Estimated by a model fitted to DFT

{"formula": "tetragonal MgF2(100) with a rhombohedral LiNbO3(11-20) overlayer", "xc": "ML-r2SCAN+rVV10", "work of separation [J/m²]": 1.8}
{"formula": "cubic RbCl(100) with a tetragonal SrWO4(112) overlayer", "xc": "ML-r2SCAN+rVV10", "work of separation [J/m²]": 0.5}
{"formula": "orthorhombic Co2Si(101) with a tetragonal TaO2(110) overlayer", "xc": "ML-r2SCAN+rVV10", "work of separation [J/m²]": 2.2}
{"formula": "cubic Ba3SnO(100) with a CsCl-type TmTl(110) overlayer", "xc": "ML-r2SCAN+rVV10", "work of separation [J/m²]": 1.4}